# A fitted model's guesses for known or invented materials (not first-principles results)

formula	symmetry	theory	long-wavelength refractive-index anisotropy
SnAgCaF6	No. 15	ML-r2SCAN shifted to the HSE06 gap	0.055
BaSbO2At	No. 63	ML-r2SCAN shifted to the HSE06 gap+SOC	0.101
La2MgPdO6	No. 148	ML-r2SCAN+U shifted to the HSE06 gap	0.050
NaCu2F5	No. 63	ML-r2SCAN shifted to the HSE06 gap	0.098
Ba2CrTeO6	C2/m	ML-r2SCAN+U shifted to the HSE06 gap	0.043
stannite CuZn2InSe4	-	ML-r2SCAN shifted to the HSE06 gap	0.0203
LaHAt2	No. 5	ML-r2SCAN+rVV10 shifted to the HSE06 gap	0.037
CaPdBr4	P21/c	ML-r2SCAN shifted to the HSE06 gap	0.202